A fitted model's guesses for known or invented materials (not simulated directly):

ML-r2SCAN+rVV10 run on Pd3Sn (100)/RbAu (110) (remark: this method failed a lab check) finished: work of separation W_sep = 1.57 J/m2
ML-r2SCAN+rVV10 run on Im-3m Ta(110) on P-3m1 Rb2PtC2(10-10) (remark: this method failed a lab check) finished: work of separation W_sep = 0.55 J/m2
ML-r2SCAN+rVV10 run on GeSe (001)/SiGe (110), fit 2 (remark: this method failed a lab check) finished: work of separation W_sep = 1.05 J/m2
ML-r2SCAN+rVV10 run on Fm-3m ZrB12(110) on I4/mmm Bi2O2Se(103) (remark: this method failed a lab check) finished: work of separation W_sep = 2.08 J/m2
ML-r2SCAN+rVV10 run on TaNi3 (001)/CaZrO3 (100) (remark: this method failed a lab check) finished: work of separation W_sep = 1.98 J/m2
ML-r2SCAN+rVV10 run on Ac (111)/cubic ZrO2 (111) (remark: this method failed a lab check) finished: work of separation W_sep = 1.34 J/m2
ML-r2SCAN+rVV10 run on I-42m Cu2HgGeS4(001) on I4/mmm BaO2(001) (remark: this method failed a lab check) finished: work of separation W_sep = 0.51 J/m2
ML-r2SCAN+rVV10 run on Cmc21 Si2N2O(110) on Fd-3m LaPt2(111) (remark: this method failed a lab check) finished: work of separation W_sep = 2.85 J/m2